Compound  Method  n-SBH [eV]
lead (001) deposited on tantalum pentoxide (110)  ML-r²SCAN+rVV10 with HSE06 band edges  1.8
Tl(0001) on LiAlO2(100) (γ-LiAlO2 structure)  ML-r²SCAN+rVV10 with HSE06 band edges  2.0